Crystal & Space group & System & Theory & Result \\
\hline
Ag8Sn intermetallic & I4/mmm & (301) slab & ML-r²SCAN & surface energy 0.8 J/m2 \\
Ba6Ni2Ag & P-31m & - & ML-r²SCAN & shear modulus 6 GPa \\
HfSi2/AlP(001) interface & - & - & ML-r²SCAN & interface energy 0.5 J/m² \\
K2Sb6Pd5Ru2 & Cmcm & - & ML-r²SCAN & plasma frequency 2.5 eV \\